Estimates, from a fitted model

For each compound: ML-estimated band gap [eV]; ML-estimated thermal conductivity [W/(m K)]; ML-estimated mean atomic volume [Å³]; ML-estimated highest optical phonon frequency [cm^-1]; ML-estimated enthalpy of formation [eV/at.]
Rb2Pb0.3Ge0.7Cr2O8, 2.2 1.24 17.22 987 -1.95
Cd0.8Ca0.2Te, 1.8 1.12 33.8 199 -0.72
CaCuSO, 1.6 2.87 16.91 609 -1.68
La0.9Bi1.1S3 (#12), 1.0 0.66 25.1 296 -1.29
YAs3H6O6, 4.3 2.15 12.45 2211 -1.29
Gd4TiS0.2Se3.8O4, 0.38 1.52 19.44 568 -2.86
NaLa1.6Gd0.4TaO6, 4.6 1.57 13.97 765 -3.36
GdGeRbSe4, 2.4 0.89 29.7 291 -1.29